Surrogate-model predictions

According to ML-HSE06, the Ni_i–W_Hf pair in m-HfO2 has a binding energy (positive if they attract) (W_Hf(-1) + Ni_i(-1) → W_Hf–Ni_i(-2)) of 0.92 eV.

At the ML-estimated HSE06 level, Ag on Al's site next to Ti on Al's site in α-Al2O3 (R-3c) (remark: shallow levels aren't counted) shows a transition level above valence band (0/-1) of 1.71 eV.